Output of a DFT surrogate for real and hypothetical materials (not first-principles results):

Calculations on Fe_Mg in olivine-type MgAl2S4 with ML-HSE06 (remark: further charges may be stable) yield a transition level above valence band (0/-1) of 3.46 eV.